Properties predicted by machine learning for possibly hypothetical materials (not calculations)

ML-HSE run on MnCdTe2 in P3m1, trigonal, point defect Cd(Te) (remark: further charges may be stable) finished: charge-state transition level (1+/0) referenced to the VBM = 1.1 eV
ML-HSE run on Sr4Ta2O9 in P63/m, Ta on Sr's site (remark: further charges may be stable) finished: charge-state transition level (1+/0) referenced to the VBM = 4.8 eV
ML-HSE run on K2HgO2 in I4/mmm, tetragonal, point defect B(O) (remark: further charges may be stable) finished: charge-state transition level (1+/0) referenced to the VBM = 1.8 eV
ML-DD-RSH-CAM run on SrZn2P2 in P-3m1, trigonal, point defect Zn(i) (remark: further charges may be stable) finished: charge-state transition level (1+/0) referenced to the VBM = 0.9 eV
ML-HSE run on Ra2ZnMoO6 in I4/m, tetragonal, point defect Al(Zn) (remark: further charges may be stable) finished: charge-state transition level (1+/0) referenced to the VBM = 3.1 eV
ML-r2SCAN with HSE06 band edges run on CeScSe3 in P21212, orthorhombic, point defect Se(Sc) (remark: further charges may be stable) finished: charge-state transition level (1+/0) referenced to the VBM = 0.6 eV
ML-r2SCAN with HSE06 band edges run on V2O5 in Cc, Fe on V's site (remark: further charges may be stable) finished: charge-state transition level (1+/0) referenced to the VBM = 1.1 eV
ML-r2SCAN with HSE06 band edges run on Na4GeO4 in P-1, triclinic, point defect Sb(Ge) (remark: further charges may be stable) finished: charge-state transition level (1+/0) referenced to the VBM = 3.3 eV